Estimates from a network trained on simulations for real and hypothetical materials:

[ML-r²SCAN+rVV10 with HSE06 band edges] single-layer SnS2/Zn(10-10) interface (remark: this method failed a lab check): electron barrier height = 0.18 eV
[ML-r²SCAN with HSE06 band edges] Ag2VO3F [C2/c], Cl on O's site (remark: further charges may be stable): (+/0) charge transition level above the VBM = 1.50 eV
[ML-r²SCAN+rVV10 with HSE06 band edges] CuBS2(101)/Sb2Te2Se(0001) junction: valence band offset of CuBS2 with respect to Sb2Te2Se = -0.43 eV
[ML-r²SCAN+rVV10] Ac4GeTeS2 [No. 10]: predicted band gap = 0.00 eV
[ML-r²SCAN] ZnRuCo2N [No. 123]: elastic shear modulus = 106 GPa
[ML-r²SCAN with HSE06 band edges] PdCu3/BeTe(110) Schottky contact (remark: this method failed a lab check): electron barrier height = 1.76 eV
[ML-HSE06+D3] LaBi3S6 [P21/m]: formation energy from the elements = -0.92 eV per atom
[ML-r²SCAN] Ag2HgBr4 [Pnma], neutral Br vacancy, Br-rich: defect formation energy = 1.57 eV
[ML-r²SCAN] Al3Y3Si2 [No. 63]: bulk elastic modulus = 81 GPa
[ML-r²SCAN with HSE06 band edges] barium zirconate (BaZrO3) [No. 140], Cr substitutional on Zr (remark: further charges may be stable): (+/0) charge transition level above the VBM = 1.63 eV
[ML-r²SCAN+rVV10] rhenium diboride-structured ReB2(11−20)/Os(0001) interface (remark: this method failed a lab check): interfacial cleavage energy = 5.60 J/m^2
[ML-r²SCAN+rVV10] TaBO4(110)/SnO2(101) stack (remark: this method failed a lab check): work of separation (WoS) = 2.31 J/m^2
[ML-r²SCAN] SnScK [No. 216]: elastic shear modulus = 13.4 GPa
[ML-r²SCAN] Hg2Ti9B16 [No. 164]: elastic shear modulus = 156 GPa
[ML-PBEsol] In2Pd2Li [No. 194]: formation energy from the elements = -0.51 eV per atom
[ML-RPBE] NaLiAl2Si2O8 [I-4], (112) surface: RPBE adsorption energy of H = 0.03 eV
[ML-r²SCAN+rVV10] hexagonal NbN(10-10)/MgF2(110) stack (remark: this method failed a lab check): work of separation (WoS) = 0.54 J/m^2
[ML-r²SCAN+rVV10 with HSE06 band edges] TiSi(210)/cubic C(110) interface, coincidence cell 2 (remark: this method failed a lab check): electron barrier height = 4.24 eV
[ML-HSE06] BaGe3Te4 [No. 31], (010) facet, from the bulk band edges: ionization potential (IP) = 4.74 eV
[ML-r²SCAN] Ra2RbSiO4F [No. 4] (remark: without LO-TO splitting): highest optical phonon frequency at Γ = 914 cm-1
[ML-r²SCAN+rVV10] InRhMg2 [No. 225], (111) facet: work function = 3.67 eV
[ML-r²SCAN] largely disordered Pb3Al on amorphous ZrO2 with 2 O/nm² between them (remark: a learned potential made the glass; this method failed a lab check): EWF = 4.02 eV
[ML-r²SCAN with HSE06 band edges] lithium niobite (LiNbO2) [No. 160], N substitutional on O (remark: further charges may be stable): (0/-) charge transition level above the VBM = 0.08 eV
[ML-r²SCAN] a-Si0.63Al0.37O1.39N0.28 (remark: a learned potential made the glass): predicted band gap including tail states = 3.88 eV
[ML-r²SCAN] ScZrMoTc3 [Pbcn]: plasma frequency = 4.10 eV
[ML-r²SCAN with HSE06 band edges] CrRb4Ge2S8 [No. 144], Rb on the S site (remark: further charges may be stable): (0/-) charge transition level above the VBM = 1.70 eV
[ML-r²SCAN] scandium (Sc) [No. 191], Sn at infinite dilution: E_sol relative to the pure solute element = -1.77 eV
[ML-r²SCAN+rVV10 with HSE06 band edges] TiAl3(001)/As2Se3(010) interface (remark: this method failed a lab check): electron barrier height = 1.21 eV
[ML-r²SCAN with HSE06 band edges] Ca4Ta2O9 [P21/c], Fe on Ta's site (remark: further charges may be stable): (0/-) charge transition level above the VBM = 1.87 eV
[ML-r²SCAN] sodium permanganate (NaMnO4) [No. 14]: predicted band gap = 2.07 eV
[ML-r²SCAN] Mg6Si2GeO12 [I-4]: elastic shear modulus = 68 GPa
[ML-r²SCAN+rVV10 with HSE06 band edges] BeZnMgS3 [No. 33], vacancy on the Be sublattice, in the growth regime where the defect forms most readily (remark: further charges may be stable): ΔH_f (E_F = E_VBM + E_g/2) = 0.98 eV